Values estimated by a neural network for possibly hypothetical materials.

According to ML-r2SCAN+rVV10, CuC3PH4I [P21] has an elastic constant (C12) of 11 GPa.
At the ML-DFT (r2SCAN) level, AlZn12Ga3 [Pmmm] shows an elastic constant (C12) of 69 GPa.
According to ML-DFT (r2SCAN), barium gallium arsenide (BaGaAs) [Pnma] has an elastic constant (C12) of 23 GPa.
According to ML-DFT (r2SCAN), ScTa2Ru5B2 [Cmmm] has an elastic constant (C12) of 174 GPa.
According to ML-DFT (r2SCAN), intermetallic Co2Zn2Sn [P-3m1] has an elastic constant (C12) of 82 GPa.
According to ML-DFT (r2SCAN), barium palladium telluride (Ba2Pd2Te) [C2/c] has an elastic constant (C12) of 36 GPa.
At the ML-DFT (r2SCAN) level, intermetallic Sc2TiRh9 [P4/mmm] shows an elastic constant (C12) of 178 GPa.
At the ML-DFT (r2SCAN) level, Sc7Zr3 [P2/m] shows an elastic constant (C12) of 40 GPa.